At the ML-r2SCAN level, a dilute solid solution of silver in fcc Ga shows a heat of solution from its element of 0.3 eV.
At the ML-r2SCAN+rVV10 level, a dilute solid solution of cobalt in Sn (R-3m) shows a heat of solution from its element of 1.9 eV.
According to ML-r2SCAN, a dilute solid solution of arsenic in Ag (I4/mmm) has a heat of solution from its element of 0.4 eV.
At the ML-r2SCAN level, a dilute solid solution of nickel in Mn (I-43m) shows a heat of solution from its element of -0.5 eV.
At the ML-r2SCAN level, a dilute solid solution of silicon in A15 W shows a heat of solution from its element of 0.2 eV.
At the ML-r2SCAN level, a dilute solid solution of antimony in In (I4/mmm) shows a heat of solution from its element of 0.4 eV.
At the ML-r2SCAN level, a dilute solid solution of zinc in α-Cr shows a heat of solution from its element of 0.5 eV.
According to ML-r2SCAN, a dilute solid solution of germanium in Zr (P63/mmc) has a heat of solution from its element of -1.1 eV.
According to ML-r2SCAN, a dilute solid solution of cobalt in Mg (I4/mmm) has a heat of solution from its element of 0.8 eV.
According to ML-r2SCAN, a dilute solid solution of cobalt in Cu (Fm-3m) has a heat of solution from its element of 0.5 eV.